Machine-learning estimates, not calculations

Interstitial Mn next to a N_i interstitial in c-Si was studied in surrogate HSE06 (remark: shallow levels aren't counted), where its E(+1/0) − E_VBM equals 0.6 eV.
A nearest-neighbor pair of Ga substituting for O and a Cl_O substitution in monoclinic ZrO2 was studied in ML-estimated HSE06 (remark: shallow levels aren't counted), where its location of ε(0/-1) above the valence band edge equals 3.96 eV.
An Y atom occupying a Ga site beside Ti replacing a Ga atom in wurtzite GaN [P63mc] was studied in ML-predicted HSE06 (remark: shallow levels aren't counted), where its transition level above valence band (+1/0) equals 2.89 eV.
The Zn_Si substitutional defect next to Ga occupying one Si site in 3C-SiC was studied in ML-HSE06 (remark: shallow levels aren't counted), where its -1/-2 ionization level above the VBM equals 0.91 eV.
Within surrogate HSE06, the Ca_Al-Se_N complex in wurtzite AlN [P63mc] (remark: shallow levels aren't counted) is found to have a ε(+2/0) − E_V of 0.98 eV.
Within estimated HSE06, the Te-on-O substitution and a vacant Y site side by side in cubic Y2O3 [Ia-3] (remark: shallow levels aren't counted) is found to have a E(+3/+2) − E_VBM of 1.28 eV.
A K atom at an interstitial site paired with an extra, interstitial Li atom in hexagonal La2O3 was studied in ML-HSE06 (remark: shallow levels aren't counted), where its ε(+2/0) referenced to the valence band edge equals 4.88 eV.
Ge on Zr's site next to Mg on Hf's site in HfZrO4 [Pc] (an ordered alloy) was studied in estimated HSE06 (remark: shallow levels aren't counted), where its energy of the -2/-4 transition above the valence band top equals 4.46 eV.
Within ML-predicted HSE06, the O_C-C_i pair in cubic diamond (C) (remark: shallow levels aren't counted) is found to have a ε(0/-1) − E_V of 3.72 eV.
A single Ti atom replacing Mo next to the In-on-Mo substitution in 2H-MoS2 was studied in estimated HSE06 (remark: shallow levels aren't counted), where its position of the -1/-2 level above the VBM equals 0.4 eV.
Within ML-predicted HSE06, an extra Li atom between lattice sites in the first coordination shell of interstitial F in rock-salt MgO (remark: shallow levels aren't counted) is found to have a thermodynamic charge transition level (+1/0) from the valence band of 0.73 eV.
Within estimated HSE06, one Zr atom in place of a host Si atom in the first coordination shell of Se occupying one O site in zircon-type HfSiO4 (remark: shallow levels aren't counted) is found to have a ε(+1/0) − E_V of 1.98 eV.
Within ML-HSE06, Zn on Be's site next to interstitial H in wurtzite BeO [P63mc] (remark: shallow levels aren't counted) is found to have a transition level for +2/+1 relative to the VBM of 0.32 eV.
The As_Sc-F_O complex in cubic Sc2O3 [Ia-3] was studied in ML-predicted HSE06 (remark: shallow levels aren't counted), where its energy of the -1/-3 transition above the valence band top equals 5.01 eV.
The Be_Si substitutional defect adjacent to the Sn-on-Si substitution in α-quartz SiO2 was studied in ML-estimated HSE06 (remark: shallow levels aren't counted), where its location of ε(0/-1) above the valence band edge equals 2.45 eV.
Within ML-predicted HSE06, As on the B site next to Ge on the B site in cubic BAs [F-43m] (remark: shallow levels aren't counted) is found to have a +2/+1 level, VBM-referenced of 0.8 eV.
Within ML-predicted HSE06, the P_O-W_Sr complex in tetragonal SrTiO3 [I4/mcm] (remark: shallow levels aren't counted) is found to have an energy of the +2/+1 transition above the valence band top of 2.33 eV.
Substitutional C on the O site with substitutional Al on the Si site as its nearest neighbour in zircon-type ZrSiO4 was studied in ML-estimated HSE06 (remark: shallow levels aren't counted), where its thermodynamic charge transition level (+1/0) from the valence band equals 3.33 eV.
Within surrogate HSE06, a nearest-neighbor pair of tin substituting for zinc and substitutional hafnium on the zinc sublattice in sphalerite ZnTe (remark: shallow levels aren't counted) is found to have a transition level above valence band (+4/+2) of 0.31 eV.
Substitutional N on the Si sublattice paired with a Si vacancy in SiGe, ordered as zinc blende (the real alloy is random) was studied in surrogate HSE06 (remark: shallow levels aren't counted), where its thermodynamic -1/-2 level above the valence band equals 0.87 eV.
Within surrogate HSE06, C on O's site next to Y on Sn's site in romarchite (SnO) (remark: shallow levels aren't counted) is found to have a +2/+1 charge-state transition energy above the VBM of 0.06 eV.
A B_Hf substitution next to B in place of one Hf atom in m-HfO2 was studied in ML-HSE06 (remark: shallow levels aren't counted), where its location of ε(+2/+1) above the valence band edge equals 0.84 eV.
A nearest-neighbor pair of Cl on the O site and C substituting for O in bixbyite In2O3 was studied in estimated HSE06 (remark: shallow levels aren't counted), where its (+5/+3) level measured from the valence band maximum equals 1.88 eV.
The nearest-neighbour configuration of the Ti_B substitutional defect and the Mg_B substitutional defect in BN [F-43m] was studied in estimated HSE06 (remark: shallow levels aren't counted), where its 0/-1 level, VBM-referenced equals 4.59 eV.